Estimated by a model fitted to DFT

- Cmcm Hf3AlN(001) on Fm-3m NdS(100): ML-predicted r2SCAN+rVV10 ideal work of separation 1.59 J/m^2
- HfRu(110) on a Ge2ON2(110) substrate: ML-predicted r2SCAN+rVV10 (remark: this method failed a lab check: work of separation) ideal work of separation 2.9 J/m^2
- interface between Pd(001) and YF3(010) (β-YF3 type): ML-predicted r2SCAN+rVV10 (remark: this method failed a lab check: a work of adhesion's change between two substrates) ideal work of separation 0.51 J/m^2
- NiSb(10-11) on an AlAs(100) substrate: ML-predicted r2SCAN+rVV10 (remark: this method failed a lab check: work of separation) ideal work of separation 1.87 J/m^2
- HfIr3(100) on a MgAs4(101) substrate: ML-predicted r2SCAN+rVV10 (remark: this method failed a lab check: work of separation) ideal work of separation 3.18 J/m^2
- P4/mmm FePt(101) on Im-3m Nb(100): ML-predicted r2SCAN+rVV10 ideal work of separation 4.23 J/m^2
- P4/mmm MnPt(001) on R-3m CdCl2(0001): ML-predicted r2SCAN+rVV10 (remark: this method failed a lab check: work of separation) ideal work of separation 0.63 J/m^2
- TaNi3(010) on a LaP(100) substrate: ML-predicted r2SCAN+rVV10 (remark: this method failed a lab check: work of separation) ideal work of separation 3.4 J/m^2
- Cu3Sn(100) on a Ti3AlC2(0001) substrate: ML-predicted r2SCAN+rVV10 ideal work of separation 3.65 J/m^2
- Pnma LaGaO3(100) on Fm-3m KH(110): ML-predicted r2SCAN+rVV10 ideal work of separation 0.98 J/m^2
- Ta2Si(211) on a NaI(110) substrate: ML-predicted r2SCAN+rVV10 (remark: this method failed a lab check: work of separation) ideal work of separation 0.66 J/m^2
- interface between Sr(001) and Ti-ended Ti3AlC2(0001) (312 MAX type): ML-predicted r2SCAN+rVV10 (remark: this method has passed no lab check, and failed one on pairs that react) ideal work of separation 1.6 J/m^2
- Fe(111) on a CuAu(001) substrate: ML-predicted r2SCAN+rVV10 ideal work of separation 3.85 J/m^2
- P6/mmm YGa2(0001) on P21/m Nb2Se3(10-1): ML-predicted r2SCAN+rVV10 ideal work of separation 2.08 J/m^2
- Ir(111) on a ZrSi(001) substrate: ML-predicted r2SCAN+rVV10 ideal work of separation 4.56 J/m^2
- interface between Bi(0001) and Ni2B(112) (CuAl2 type): ML-predicted r2SCAN+rVV10 (remark: this method has passed no lab check, and failed one on pairs that react) ideal work of separation 1.86 J/m^2
- YbIn(110) on a Nb3Au(110) substrate: ML-predicted r2SCAN+rVV10 ideal work of separation 3.17 J/m^2
- Cmcm TaB(010) on P42/mnm GeO2(100): ML-predicted r2SCAN+rVV10 (remark: this method failed a lab check: work of separation) ideal work of separation 3.88 J/m^2
- Pm-3m TlBr(100) on P4/nmm CaHI(001): ML-predicted r2SCAN+rVV10 ideal work of separation 0.2 J/m^2
- Zr3Ge(100) on a CoAsS(010) substrate: ML-predicted r2SCAN+rVV10 (remark: this method failed a lab check: work of separation) ideal work of separation 3.55 J/m^2
- Ta2AlC(0001) on a TaRu(110) substrate: ML-predicted r2SCAN+rVV10 ideal work of separation 5.83 J/m^2
- YN(100) on a K2Se3(010) substrate: ML-predicted r2SCAN+rVV10 ideal work of separation 0.7 J/m^2
- Mo(110) on a NaInSe2(10-14) substrate: ML-predicted r2SCAN+rVV10 (remark: this method failed a lab check: work of separation) ideal work of separation 2.03 J/m^2
- PtSn2(110) on a V3Si(110) substrate: ML-predicted r2SCAN+rVV10 ideal work of separation 3.49 J/m^2
- Cmcm CaTi2O4(001) on Im-3m Mo(110): ML-predicted r2SCAN+rVV10 ideal work of separation 2.38 J/m^2
- P-3m1 Ag2F(01-11) on P63/mmc Tl(10-10): ML-predicted r2SCAN+rVV10 ideal work of separation 1.1 J/m^2
- hexagonal C(0001) on a Mg(0001) substrate: ML-predicted r2SCAN+rVV10 ideal work of separation 0.2 J/m^2
- TaB(010) on a Th3N4(0001) substrate: ML-predicted r2SCAN+rVV10 (remark: this method failed a lab check: work of separation) ideal work of separation 3.52 J/m^2
- Sc2Se3(001) on a CdF2(111) substrate: ML-predicted r2SCAN+rVV10 ideal work of separation 0.93 J/m^2
- Fd-3m Ti2C(100) on P213 FeSi(100): ML-predicted r2SCAN+rVV10 (remark: this method failed a lab check: work of separation) ideal work of separation 4.46 J/m^2
- SiSe2(010) on an AgIn5Se8(001) substrate: ML-predicted r2SCAN+rVV10 ideal work of separation 0.28 J/m^2
- Pd2B(010) on a cubic NbN(100) substrate: ML-predicted r2SCAN+rVV10 ideal work of separation 1.86 J/m^2